Estimated by a model fitted to DFT

Within ML-predicted HSE06, aluminum in place of one gallium atom next to a silicon atom occupying an oxygen site in β-Ga2O3 is found to have an equilibrium binding energy at mid-gap of 0.1 eV.
Within estimated DFT-HSE06, a defect pair of a substitutional yttrium impurity at the hafnium site and vanadium in an interstitial position in ferroelectric orthorhombic HfO₂ (remark: shallow levels aren't counted) is found to have a transition level above valence band (+1/0) of 3.46 eV.
Within ML-predicted r2SCAN, Br_Si with a neighbouring V_Si in fluorite-type CoSi2 is found to have a rate-limiting migration barrier of 1.95 eV.
A vacancy of Si next to interstitial C in silicon was studied in surrogate HSE06, where its energy gain upon v_Si(0) + C_i(+1) → v_Si–C_i(+1) equals 3.17 eV.
Within ML-HSE06, substitutional arsenic on the boron sublattice next to substitutional lithium on the boron sublattice in bulk hexagonal BN is found to have a neutral-state association energy of 4.32 eV.
A complex of a single Se atom replacing Si and substitutional P on the Si site at nearest-neighbour separation in 4H-SiC was studied in estimated HSE06, where its pair binding energy (P_Si(+1) + Se_Si(+2) → P_Si–Se_Si(+3)) equals -0.97 eV.
Within ML-HSE06, Se substituting for O next to Ti on the Be sublattice in wurtzite BeO is found to have a charge-neutral pair binding energy of 0.87 eV.
Within surrogate r2SCAN, F_Co bound to a nearest-neighbour Co vacancy in hcp Co is found to have a migration enthalpy of 0.71 eV.
Cd on Zn's site next to S on O's site in wurtzite ZnO was studied in ML-predicted HSE06, where its binding energy of the pair in charge state 0 equals -0.04 eV.
Interstitial I with charge +3 in Al2O3 (corundum) was studied in ML-HSE06, where its diffusion barrier equals 2.78 eV.
Within estimated HSE06, iodine replacing a tellurium atom paired with substitutional niobium on the cadmium sublattice in zinc-blende CdTe is found to have an association energy for I_Te(+1) + Nb_Cd(0) → I_Te–Nb_Cd(+1) of 0.22 eV.
Within ML-predicted r2SCAN, Br_N + V_N complex in the +1 charge state in AlN (wurtzite) is found to have a migration barrier of 4.98 eV.
Ga(O) diffusing via V(O) carrying total charge +1 in monoclinic ZrO2 was studied in ML-r2SCAN, where its migration enthalpy equals 2.77 eV.
Within ML-estimated HSE06, a single Cu interstitial next to a single Be atom replacing In in zinc-blende InP (space group F-43m) is found to have a binding energy with pair and constituents neutral of 1.9 eV.
Substitutional Mo on the Si sublattice paired with a vacant O site in HfSiO4 (space group I41/amd) was studied in ML-HSE06 (remark: shallow levels aren't counted), where its ε(+2/+1) referenced to the valence band edge equals 3.19 eV.
Diffusion of interstitial vanadium in zincblende BAs (space group F-43m) (q = -1) was studied in ML-predicted HSE06, where its migration barrier equals 2.36 eV.
Within ML-HSE06, an interstitial Na atom in the first coordination shell of an extra F atom between lattice sites in diamond-cubic Ge (space group Fd-3m) is found to have a reaction energy gain for F_i(-1) + Na_i(+1) → F_i–Na_i(0) of 0.53 eV.
Within surrogate HSE06, a complex of substitutional Zn on the Ga site and substitutional Mn on the Ga site at nearest-neighbour separation in wurtzite GaN (remark: shallow levels aren't counted) is found to have a transition level above valence band (-1/-2) of 2.28 eV.
Within ML-estimated HSE06, a complex of a La atom occupying a Zn site and an O_i interstitial in crystalline InGaZnO4, with Ga and Zn ordered in rows is found to have an energy lowering upon pairing, La_Zn(+1) + O_i(0) → La_Zn–O_i(+1) of 0.19 eV.
A nearest-neighbor pair of a Be atom at an interstitial site and substitutional B on the La sublattice in rhombohedral LaAlO3 (space group R-3c) was studied in surrogate HSE06, where its binding energy (positive if they attract) (Fermi level at mid-gap) equals 1.57 eV.
An interstitial N atom as a nearest neighbour of F on the O sublattice in rutile GeO2 (space group P42/mnm) was studied in estimated HSE06, where its pair binding energy at total charge +1 equals 0.31 eV.
Lu migration by the interstitial mechanism in Y2O3 (space group Ia-3) (bixbyite, charge +1) was studied in ML-estimated HSE06, where its kinetic barrier to long-range diffusion equals 1.8 eV.
Sn on the Si site next to interstitial Fe in α-quartz SiO2 was studied in ML-HSE06, where its energy released by the reaction Sn_Si(-1) + Fe_i(0) → Sn_Si–Fe_i(-1) equals 0.7 eV.
Within surrogate HSE06, Sr on Hf's site next to Zr on O's site in HfZrO4 (space group Pc) (an ordered alloy) is found to have a binding energy (positive if they attract) (Sr_Hf(-2) + Zr_O(0) → Sr_Hf–Zr_O(-2)) of 0.67 eV.
Within surrogate HSE06, Al on Sn's site next to Hf on Sn's site in rutile SnO2 (space group P42/mnm) is found to have a neutral-state association energy of 0.19 eV.
Within ML-estimated r2SCAN, Fe_Zn bound to a nearest-neighbour Zn vacancy carrying total charge -2 in ZnTe (zinc-blende) is found to have a migration enthalpy of 1.29 eV.
Mo on the In sublattice immediately neighbouring the Mo-on-In substitution in bixbyite In2O3 was studied in ML-predicted HSE06, where its pair binding energy (Mo_In(+1) + Mo_In(+2) → Mo_In–Mo_In(+3)) equals -0.38 eV.
The 1NN complex of C at an interstitial site with interstitial Fe in diamond (C) was studied in ML-estimated HSE06, where its pair binding energy (C_i(+1) + Fe_i(+1) → C_i–Fe_i(+2)) equals 2.53 eV.
P on O's site next to P on Sn's site in litharge-type SnO was studied in ML-predicted HSE06, where its binding energy (positive if they attract) (Fermi level at mid-gap) equals 1.04 eV.
Within ML-predicted HSE06, boron on the tungsten site next to a C_i interstitial in tungstenite (WS2) (space group P63/mmc) is found to have a binding energy (Fermi level at the valence band's top) of 2.98 eV.
The Nb_Zn-Se_i pair in zinc-blende ZnSe (space group F-43m) was studied in surrogate HSE06, where its binding energy at E_F = the conduction band's bottom equals 0.76 eV.
A complex of an Al_Mg substitution and P at a Mg site in rock-salt MgO was studied in ML-predicted HSE06 (remark: shallow levels aren't counted), where its +4/+2 level, VBM-referenced equals 2.59 eV.